Machine-learning estimates, not calculations

## diamond cubic Si (space group Fd-3m), Bi on Si's site next to interstitial Mn
ML-estimated HSE06 results
binding energy of the complex for (Bi_Si–Mn_i)^+ formed from Bi_Si^+ + Mn_i^0 (positive if bound): 0.17 eV

## α-alumina, (Ta_Al + Te_O) complex
ML-HSE06 results
binding energy of the complex for (Ta_Al–Te_O)^+ formed from Ta_Al^+ + Te_O^0 (positive if bound): 0.65 eV

## beta-silicon nitride, (Ti_Si + Na_i) complex
ML-predicted HSE06 results
binding energy of the complex for (Ti_Si–Na_i)^- formed from Ti_Si^- + Na_i^0 (positive if bound): 1.6 eV

## diamond-cubic Ge (space group Fd-3m), Zn on Ge's site next to interstitial Na
ML-estimated HSE06 results
binding energy of the complex for EF at the VBM (positive if bound): 0.71 eV

## hafnon (hafnium silicate), (C_O + Y_Hf) complex
estimated HSE06 results
binding energy of the complex for (C_O–Y_Hf)^3+ formed from C_O^4+ + Y_Hf^- (positive if bound): 1.69 eV

## bixbyite indium oxide (space group Ia-3), (Mo_In + Va_O) complex
ML-predicted HSE06 results
binding energy of the complex for neutral defects (positive if bound): 0.37 eV

## zinc-blende ZnSe (space group F-43m), La on Zn's site next to interstitial Be
estimated HSE06 results
binding energy of the complex for (La_Zn–Be_i)^3+ formed from La_Zn^+ + Be_i^2+ (positive if bound): -0.64 eV

## wurtzite BeO (space group P63mc), Se on O's site next to Te on O's site
ML-predicted HSE06 results
binding energy of the complex for (Se_O–Te_O)^4+ formed from Se_O^2+ + Te_O^2+ (positive if bound): -0.5 eV

## InGaZnO4 (space group P2/m), Si on Ga's site next to a vacancy of Zn, an ordered alloy
surrogate HSE06 results
binding energy of the complex for (Si_Ga–Va_Zn)^- formed from Si_Ga^+ + Va_Zn^2- (positive if bound): 0.9 eV

## C (space group Fd-3m), Ge on C's site next to Pt on C's site
ML-estimated HSE06 results
binding energy of the complex for (Ge_C–Pt_C)^2- formed from Ge_C^0 + Pt_C^2- (positive if bound): 0.05 eV

## 4H-silicon carbide, substitutional Ru on the Si site paired with substitutional vanadium on the Si site
ML-predicted HSE06 results
binding energy of the complex for (Ru_Si–vanadium_Si)^0 formed from Ru_Si^0 + vanadium_Si^0 (positive if bound): 0.62 eV

## aluminum nitride, (Mo_Al + Si_Al) complex
ML-predicted HSE06 results
binding energy of the complex for (Mo_Al–Si_Al)^3+ formed from Mo_Al^2+ + Si_Al^+ (positive if bound): -1.01 eV